## Ba5Mg2 [Ibam]
ML-r2SCAN results
colour CIELAB (L*): 78.4